Learned estimates of DFT results for possibly hypothetical materials

When AlN/In0.25Ga0.75Sb on Zn0.125Cd0.875Se(001) is calculated with ML-HSE06 with spin–orbit coupling (remark: this method failed a lab check), the hole barrier from AlN into In₀.₂₅Ga₀.₇₅Sb is -1.84 eV.
We ran ML-HSE06 with spin–orbit coupling on the Ge₀.₉₀₆₂₅Si₀.₀₉₃₇₅/Ga₀.₄₃₇₅In₀.₅₆₂₅P interface (substrate: Si₀.₃₇₅Ge₀.₆₂₅(001)) (remark: this method failed a lab check) and found that its hole barrier from Si₀.₀₉₃₇₅Ge₀.₉₀₆₂₅ into In₀.₅₆₂₅Ga₀.₄₃₇₅P is 0.88 eV.
We ran ML-HSE06 with spin–orbit coupling on the GaP/Al₀.₆₈₇₅Ga₀.₃₁₂₅As₀.₈₁₂₅Sb₀.₁₈₇₅ interface (substrate: In₀.₀₆₂₅Ga₀.₉₃₇₅P(001)) (remark: this method failed a lab check) and found that its hole barrier from GaP into Al₀.₆₈₇₅Ga₀.₃₁₂₅As₀.₈₁₂₅Sb₀.₁₈₇₅ is -0.66 eV.
When the Ga₀.₇₅In₀.₂₅As/Si interface (substrate: Si(110)) is calculated with ML-HSE06 with spin–orbit coupling (remark: this method failed a lab check), the hole barrier from In₀.₂₅Ga₀.₇₅As into Si is 0.67 eV.
When the Ge₀.₄₃₇₅Si₀.₅₆₂₅/Ge₀.₂₅Si₀.₇₅ interface (substrate: Ge(110)) is calculated with ML-HSE06 with spin–orbit coupling (remark: this method failed a lab check), the hole barrier from Si₀.₅₆₂₅Ge₀.₄₃₇₅ into Si₀.₇₅Ge₀.₂₅ is 0.10 eV.
When the GaAs/Al₀.₂₅Ga₀.₇₅P₀.₅Sb₀.₅ interface (substrate: AlAs₀.₅P₀.₅(001)) is calculated with ML-HSE06 with spin–orbit coupling (remark: this method failed a lab check), the hole barrier from GaAs into Al₀.₂₅Ga₀.₇₅P₀.₅Sb₀.₅ is -0.34 eV.
We ran ML-HSE06 with spin–orbit coupling on the Ga₀.₅₆₂₅In₀.₄₃₇₅As/Ga₀.₈₇₅Al₀.₁₂₅As interface (substrate: AlAs₀.₇₅P₀.₂₅(001)) (remark: this method failed a lab check) and found that its hole barrier from In₀.₄₃₇₅Ga₀.₅₆₂₅As into Al₀.₁₂₅Ga₀.₈₇₅As is 0.25 eV.
When the Si₀.₆₈₇₅Ge₀.₂₁₈₇₅Sn₀.₀₉₃₇₅/Ge₀.₂₈₁₂₅Si₀.₇₁₈₇₅ interface (substrate: GaAs(110)) is calculated with ML-HSE06 with spin–orbit coupling (remark: this method failed a lab check), the hole barrier from Si₀.₆₈₇₅Ge₀.₂₁₈₇₅Sn₀.₀₉₃₇₅ into Si₀.₇₁₈₇₅Ge₀.₂₈₁₂₅ is 0.08 eV.
We ran ML-HSE06 with spin–orbit coupling on the In₀.₈₁₂₅Ga₀.₁₈₇₅As₀.₃₁₂₅P₀.₆₈₇₅/Cd₀.₆₈₇₅Mg₀.₃₁₂₅S₀.₁₂₅Se₀.₈₇₅ interface (substrate: InP(001)) (remark: this method failed a lab check) and found that its hole barrier from In₀.₈₁₂₅Ga₀.₁₈₇₅As₀.₃₁₂₅P₀.₆₈₇₅ into Cd₀.₆₈₇₅Mg₀.₃₁₂₅S₀.₁₂₅Se₀.₈₇₅ is 0.78 eV.
When the Ge/In₀.₁₈₇₅Al₀.₆₈₇₅Ga₀.₁₂₅As interface (substrate: InP(110)) is calculated with ML-HSE06 with spin–orbit coupling (remark: this method failed a lab check), the hole barrier from Ge into In₀.₁₈₇₅Al₀.₆₈₇₅Ga₀.₁₂₅As is 0.95 eV.
When GaP/In0.0625Al0.9375As0.6875P0.3125 on GaAs(001) is calculated with ML-HSE06 with spin–orbit coupling (remark: this method failed a lab check), the hole barrier from GaP into In₀.₀₆₂₅Al₀.₉₃₇₅As₀.₆₈₇₅P₀.₃₁₂₅ is 0.36 eV.
We ran ML-HSE06 with spin–orbit coupling on Si0.78125Ge0.09375Sn0.125/Si0.5625Ge0.34375Sn0.09375 on Si0.25Ge0.75(001) (remark: this method failed a lab check) and found that its hole barrier from Si₀.₇₈₁₂₅Ge₀.₀₉₃₇₅Sn₀.₁₂₅ into Si₀.₅₆₂₅Ge₀.₃₄₃₇₅Sn₀.₀₉₃₇₅ is -0.10 eV.
When the Cd₀.₅Mg₀.₅S₀.₄₃₇₅Se₀.₅₆₂₅/GaSb₀.₆₂₅As₀.₃₇₅ interface (substrate: InP(001)) is calculated with ML-HSE06 with spin–orbit coupling (remark: this method failed a lab check), the hole barrier from Cd₀.₅Mg₀.₅S₀.₄₃₇₅Se₀.₅₆₂₅ into GaAs₀.₃₇₅Sb₀.₆₂₅ is -1.98 eV.
We ran ML-HSE06 with spin–orbit coupling on GaAs/In0.1875Ga0.8125As on GaSb(001) (remark: this method failed a lab check) and found that its hole barrier from GaAs into In₀.₁₈₇₅Ga₀.₈₁₂₅As is 0.05 eV.
We ran ML-HSE06 with spin–orbit coupling on the In₀.₆₂₅Al₀.₁₂₅Ga₀.₂₅As/Al₀.₈₁₂₅In₀.₁₈₇₅As interface (substrate: In₀.₂₅Al₀.₇₅As(001)) (remark: this method failed a lab check) and found that its hole barrier from In₀.₆₂₅Al₀.₁₂₅Ga₀.₂₅As into In₀.₁₈₇₅Al₀.₈₁₂₅As is 0.47 eV.
When In0.625Al0.1875Ga0.1875P/In0.25Ga0.75As0.75Sb0.25 on GaAs(001) is calculated with ML-HSE06 with spin–orbit coupling (remark: this method failed a lab check), the hole barrier from In₀.₆₂₅Al₀.₁₈₇₅Ga₀.₁₈₇₅P into In₀.₂₅Ga₀.₇₅As₀.₇₅Sb₀.₂₅ is -1.01 eV.
When the ZnTe/Cd₀.₇₅Hg₀.₂₅Se interface (substrate: GaAs(110)) is calculated with ML-HSE06 with spin–orbit coupling (remark: this method failed a lab check), the hole barrier from ZnTe into Hg₀.₂₅Cd₀.₇₅Se is 0.69 eV.
We ran ML-HSE06 with spin–orbit coupling on In0.0625Ga0.9375As/In0.4375Ga0.5625P on Ge(001) (remark: this method failed a lab check) and found that its hole barrier from In₀.₀₆₂₅Ga₀.₉₃₇₅As into In₀.₄₃₇₅Ga₀.₅₆₂₅P is 0.46 eV.
When the ZnSe/GaP interface (substrate: InP(001)) is calculated with ML-HSE06 with spin–orbit coupling (remark: this method failed a lab check), the hole barrier from ZnSe into GaP is -0.61 eV.
We ran ML-HSE06 with spin–orbit coupling on In0.875Ga0.125As/Zn0.5Mg0.5Te on InP(001) (remark: this method failed a lab check) and found that its hole barrier from In₀.₈₇₅Ga₀.₁₂₅As into Zn₀.₅Mg₀.₅Te is 0.27 eV.
When the In₀.₂₅Ga₀.₇₅As₀.₀₆₂₅Sb₀.₉₃₇₅/InSb₀.₀₆₂₅As₀.₉₃₇₅ interface (substrate: InAs(001)) is calculated with ML-HSE06 with spin–orbit coupling (remark: this method failed a lab check), the hole barrier from In₀.₂₅Ga₀.₇₅As₀.₀₆₂₅Sb₀.₉₃₇₅ into InAs₀.₉₃₇₅Sb₀.₀₆₂₅ is 0.57 eV.
When Cd0.4375Mg0.5625S0.9375Se0.0625/In0.0625Al0.4375Ga0.5As0.375Sb0.625 on InP(110) is calculated with ML-HSE06 with spin–orbit coupling (remark: this method failed a lab check), the hole barrier from Cd₀.₄₃₇₅Mg₀.₅₆₂₅S₀.₉₃₇₅Se₀.₀₆₂₅ into In₀.₀₆₂₅Al₀.₄₃₇₅Ga₀.₅As₀.₃₇₅Sb₀.₆₂₅ is -2.20 eV.
When Al0.25Ga0.75As/In0.3125Al0.6875P on AlAs0.75Sb0.25(001) is calculated with ML-HSE06 with spin–orbit coupling (remark: this method failed a lab check), the hole barrier from Al₀.₂₅Ga₀.₇₅As into In₀.₃₁₂₅Al₀.₆₈₇₅P is 0.61 eV.
We ran ML-HSE06 with spin–orbit coupling on the Cd₀.₈₁₂₅Zn₀.₁₈₇₅Se/GaSb interface (substrate: InP(001)) (remark: this method failed a lab check) and found that its hole barrier from Zn₀.₁₈₇₅Cd₀.₈₁₂₅Se into GaSb is -1.59 eV.
When the Cd₀.₇₅Mg₀.₂₅S₀.₃₁₂₅Se₀.₆₂₅Te₀.₀₆₂₅/InAs interface (substrate: Zn₀.₅₆₂₅Cd₀.₄₃₇₅Se(001)) is calculated with ML-HSE06 with spin–orbit coupling (remark: this method failed a lab check), the hole barrier from Cd₀.₇₅Mg₀.₂₅S₀.₃₁₂₅Se₀.₆₂₅Te₀.₀₆₂₅ into InAs is -1.06 eV.
We ran ML-HSE06 with spin–orbit coupling on InP/Al0.4375Ga0.5625As0.5Sb0.5 on InP(001) (remark: this method failed a lab check) and found that its hole barrier from InP into Al₀.₄₃₇₅Ga₀.₅₆₂₅As₀.₅Sb₀.₅ is -0.64 eV.
We ran ML-HSE06 with spin–orbit coupling on the GaN/In₀.₁₈₇₅Al₀.₄₃₇₅Ga₀.₃₇₅N interface (substrate: Al₀.₅₄Ga₀.₄₆N(101̄0)) (remark: this method failed a lab check) and found that its hole barrier from GaN into In₀.₁₈₇₅Al₀.₄₃₇₅Ga₀.₃₇₅N is 0.09 eV.
When the In₀.₈₁₂₅Ga₀.₁₈₇₅As₀.₅₆₂₅P₀.₄₃₇₅/Zn₀.₁₈₇₅Mg₀.₈₁₂₅S₀.₆₂₅Te₀.₃₇₅ interface (substrate: ZnSe₀.₅₆₂₅Te₀.₄₃₇₅(110)) is calculated with ML-HSE06 with spin–orbit coupling (remark: this method failed a lab check), the hole barrier from In₀.₈₁₂₅Ga₀.₁₈₇₅As₀.₅₆₂₅P₀.₄₃₇₅ into Zn₀.₁₈₇₅Mg₀.₈₁₂₅S₀.₆₂₅Te₀.₃₇₅ is 0.82 eV.
When Al0.8125Ga0.1875P/Al0.5Ga0.5P on In0.375Al0.625As(001) is calculated with ML-HSE06 with spin–orbit coupling (remark: this method failed a lab check), the hole barrier from Al₀.₈₁₂₅Ga₀.₁₈₇₅P into Al₀.₅Ga₀.₅P is -0.18 eV.
We ran ML-HSE06 with spin–orbit coupling on Hg0.25Zn0.75S0.5625Se0.4375/Al0.625Ga0.375As on Al0.375Ga0.625As(001) (remark: this method failed a lab check) and found that its hole barrier from Hg₀.₂₅Zn₀.₇₅S₀.₅₆₂₅Se₀.₄₃₇₅ into Al₀.₆₂₅Ga₀.₃₇₅As is -0.64 eV.
When In0.1875Al0.125Ga0.6875As/In0.125Ga0.875As0.875Sb0.125 on Al0.9375Ga0.0625As(001) is calculated with ML-HSE06 with spin–orbit coupling (remark: this method failed a lab check), the hole barrier from In₀.₁₈₇₅Al₀.₁₂₅Ga₀.₆₈₇₅As into In₀.₁₂₅Ga₀.₈₇₅As₀.₈₇₅Sb₀.₁₂₅ is -0.26 eV.
When the Ge₀.₀₉₃₇₅Si₀.₉₀₆₂₅/Ge₀.₂₅Si₀.₇₅ interface (substrate: AlAs₀.₇₅P₀.₂₅(001)) is calculated with ML-HSE06 with spin–orbit coupling (remark: this method failed a lab check), the hole barrier from Si₀.₉₀₆₂₅Ge₀.₀₉₃₇₅ into Si₀.₇₅Ge₀.₂₅ is -0.07 eV.